# Properties predicted by machine learning

[ML-r2SCAN with HSE06 band edges] Cd2GeSiP4 in I-4, Li on Cd's site (remark: further charges may be stable): transition level ε(0/1-) measured from the VBM = 0.0 eV
[ML-DFT-PBEsol] Ta9Co7 intermetallic in Pm-3m: intrinsic resistivity at 300 K = 61 micro-ohm cm